# Properties predicted by machine learning for materials that may not exist

When AsCsO$_3$ (No. 57) is calculated with ML-r2SCAN meta-GGA, the static permittivity is 6.35.
We ran ML-r2SCAN meta-GGA on K2Si3O7 (Pbcm) and found that its static permittivity is 5.86.